# Estimates from a network trained on simulations for real and hypothetical materials

Task: estimate the ML-r²SCAN result for Y6AgS5 in C2/m.
Answer: quasi-static Q_LSPR (−ε_1/ε_2) at 633 nm 0.81

Task: estimate the ML-r²SCAN result for Ta3Ti3Ni4Pt8 in P-1, triclinic.
Answer: interband ε_2 at 1.5 eV 29.5

Task: estimate the ML-r²SCAN result for Y3Ru2Zn9 in Immm.
Answer: unscreened intraband plasma energy 3.30 eV

Q: What does ML-r²SCAN give for Ta15Ga2B11 in Fm-3m, cubic?
A: The vibrational Helmholtz free energy at 50 K is 59.2 meV atom⁻¹.

Task: estimate the ML-r²SCAN result for Sr4Ta6Se19 in I23, cubic.
Answer: maximum longitudinal g coefficient 113 mV m/N

Q: What does ML-HSE06 give for Mg2Mn3Sn4O16 in P1?
A: The maximum magnetic moment on an individual atom is 2.63 Bohr magnetons.

Task: estimate the ML-r²SCAN result for a neutral vacancy on the Al sublattice in ZrAl in Pm-3m, cubic (μ_Al at the Al-rich limit).
Answer: change in total magnetization 0.00 Bohr magnetons

Q: What does ML-r²SCAN with HSE06 band edges give for N on O's site in BaZrO3 in I4/mcm (in the growth that favours it most) (remark: further charges may be stable)?
A: The E_f(q = 0, E_F = E_VBM) is 1.93 eV.

Task: estimate the ML-r²SCAN result for V4Mn2C5 in C2/m, monoclinic.
Answer: elastic stiffness C33 429 GPa

Task: estimate the ML-r²SCAN + spin-orbit coupling result for C4H7CuCl2P2O2 in C2/c, monoclinic.
Answer: conduction-band spin splitting 0.0 meV

Task: estimate the ML-r²SCAN+rVV10 result for SrPdSn in P4/nmm.
Answer: interband ε_2 at 2 eV 9.1

Task: estimate the ML-r²SCAN result for Sc4GeTe2Se in P2/m, monoclinic.
Answer: interband ε_2 at 5 eV 8.8

Q: What does ML-r²SCAN give for La7YAu24S8 in Pm, monoclinic?
A: The elastic stiffness C13 is 80 GPa.

Task: estimate the ML-r²SCAN result for Ba2Al3Cu4Ir2 in Cmmm, orthorhombic.
Answer: elastic stiffness C12 50 GPa

Task: estimate the ML-r²SCAN + spin-orbit coupling result for C14F18MgO6 in P2_1/c, monoclinic.
Answer: spin splitting of the valence band 0.00 meV

Q: What does ML-r²SCAN with HSE06 band edges give for Ca on Cs's site in CsCaP3O9 in C2/m (in the growth that favours it most) (remark: further charges may be stable)?
A: The E_f(q = -1, E_F = E_VBM) is 8.88 eV.